crystal & symmetry & system & functional & energy of formation [eV] \\
\hline
CaAl₂SiS₆ & P4/ncc, #130 & neutral vacancy on the S sublattice (V_S), S-rich conditions & ML-r2SCAN & 2.87 \\
potassium hydrogen disulfate & P2₁/c, #14 & neutral vacancy on the K sublattice (V_K), K-rich conditions & ML-r2SCAN & 6.88 \\
copper gold gallium sulfide CuAuGa₂S₄ & I4̄, #82 & neutral vacancy on the S sublattice (V_S), S-rich conditions & ML-r2SCAN+rVV10 & 2.22 \\
barium lutetium oxide Ba₃Lu₄O₉ & R32, #155 & neutral vacancy on the O sublattice (V_O), O-rich conditions & ML-r2SCAN & 6.56 \\
indium aluminum phosphide In₃AlP₄ & P4̄3m, #215 & neutral vacancy on the P sublattice (V_P), P-rich conditions & ML-r2SCAN+rVV10 & 3.43 \\
sodium gallate & R3̄m, #166 & neutral vacancy on the O sublattice (V_O), O-rich conditions & ML-r2SCAN & 5.78 \\
Hf6C4Pt & Cmcm & neutral Pt vacancy, Pt-rich & ML-r2SCAN & 3.33 \\
indium bismuth sulfide In₂BiS & I4₁/amd, #141 & neutral vacancy on the S sublattice (V_S), S-rich conditions & ML-r2SCAN+rVV10 & 1.76 \\
CaHfAsN & P4/nmm, #129 & neutral vacancy on the N sublattice (V_N), N-rich conditions & ML-r2SCAN & 3.82 \\
palladium sulfide Pd₃S₈ & R3̄, #148 & neutral vacancy on the S sublattice (V_S), S-rich conditions & ML-r2SCAN & 0.42 \\
Ca-Al-Pt compound Ca₂AlPt₃ & R3̄m, #166 & neutral vacancy on the Al sublattice (V_Al), Al-rich conditions & ML-r2SCAN & 2.44 \\
Ta₆Mn₃S₄O₈ & R3̄m, #166 & neutral vacancy on the S sublattice (V_S), S-rich conditions & ML-r2SCAN & 3.93 \\
Ga₂GeO₅ & Pnnm, #58 & neutral vacancy on the Ga sublattice (V_Ga), Ga-rich conditions & ML-r2SCAN & 9.42 \\
Pu₂Co₂Ge₂N & C2/m, #12 & neutral vacancy on the N sublattice (V_N), N-rich conditions & ML-r2SCAN & 2.60 \\
lithium neptunium plutonium sulfide Li₂NpPuS₄ & P2/m, #10 & neutral vacancy on the S sublattice (V_S), S-rich conditions & ML-r2SCAN & 4.37 \\
indium niobate & Pnna, #52 & neutral vacancy on the O sublattice (V_O), O-rich conditions & ML-r2SCAN & 4.62 \\